Estimates, from a fitted model

ML-estimated refractive index
Rb3TiF6 | 1.42
CdKH3 (Pnma, No. 62) | 1.82
Rb3Er2InS6 | 2.19
K2CrCuTe4Br2 | 2.97
SrZnTe2O6 | 1.90
RbNaSO4 | 1.50
Co4Yb2O9 | 2.49
Y1.4Nb2.6O6.91 | 2.56
Zn0.97Ba0.0035Mg0.0105Fe0.01Ca0.006CO3 | 1.79
ScNO3 | 1.80
NiBiTe2F | 3.37
TiAg2Br6 | 2.32
Sr8B5N10Cl (P-1, No. 2) | 1.97
La2Ti3ZnS0.1O9.9 | 2.29
K2RhO3.96S0.04 | 2.13
PdC2N2 | 1.92
Rb2Ca2Bi6S3O21 | 1.96
Sr3Dy3Ge2NbO14 | 1.88
Sr2PtO4 (P21/c, No. 14) | 2.18
La3AsF6 | 2.17
Rb3Si8Bi3O22 | 1.71
Mg2Cu(AsO4)2 | 1.76
KBe4SbO7 | 1.72
Sr2Cr1.4W0.6O6 (Fm-3m, No. 225) | 2.33